lead hydroxide bromide (Pb(OH)Br) (Pnma); ML-DFT (r2SCAN); high-frequency dielectric constant: 4.61
Ba<sub>2</sub>NBr(10-11) surface (R-3m), from the bulk band edges; ML-hybrid DFT (HSE06); ionization potential: 3.14 eV
Mg4GeS6 (Cc), (201) surface, from the bulk band edges; ML-hybrid DFT (HSE06); ionization potential: 6.87 eV
amorphous silicon zirconium zinc oxide (Si<sub>0.75</sub>Zr<sub>0.17</sub>Zn<sub>0.08</sub>O<sub>1.92</sub>); ML-r2SCAN with HSE06's shift (remark: a learned potential made the glass; this method failed a lab check); predicted Tauc gap: 5.95 eV